Machine-learning estimates for possibly hypothetical materials (not simulated directly):

Calculations on Ac6Cd3MoO15 in R-3 with ML-r²SCAN yield a hole–LO-phonon Fröhlich coupling αh of 5.0.
Calculations on BiPt3P4 in Cmc21 with ML-r²SCAN yield an estimated Eg^SOC of 0.00 eV.
Calculations on As on Se's site in Ga8Ag8TeSe7S8 in Fdd2 (in the growth that favours it most) with ML-r²SCAN+rVV10 with HSE06 band edges (remark: further charges may be stable) yield a formation energy at the VBM for charge state +1 of 1.12 eV.
With ML-r²SCAN+rVV10, we obtain for Ge11H12I5N2 in P1 an E(VB) − E(VB−1) of 0.211 eV.